These calculated values have been blurred a little, so none is exact.

Modelling the junction between InP and AlP₀.₅Sb₀.₅, strained to InP (001) with approximate HSE06 with spin–orbit coupling, one finds that the conduction band discontinuity ΔEc (positive if higher in the second layer) is about 0.2 eV.
If approximate HSE06 with spin–orbit coupling is used for InAs0.4375P0.5625/In0.6875Ga0.3125As0.5P0.5 on InP(001), the resulting conduction band discontinuity ΔEc (positive if higher in the second layer) is 0.10 eV.
For the junction between Si₀.₉₃₇₅Ge₀.₀₃₁₂₅Sn₀.₀₃₁₂₅ and Si₀.₇₁₈₇₅Ge₀.₁₅₆₂₅Sn₀.₁₂₅, strained to Si₀.₅Ge₀.₅ (001), the conduction band discontinuity ΔEc (positive if higher in the second layer) expected from approximate HSE06 with spin–orbit coupling is about 0.30 eV.
According to approximate HSE06 with spin–orbit coupling, the conduction band discontinuity ΔEc (positive if higher in the second layer) for the junction between In₀.₁₂₅Al₀.₈₇₅As and AlAs₀.₅₆₂₅P₀.₄₃₇₅, strained to GaAs (001) equals -0.37 eV.
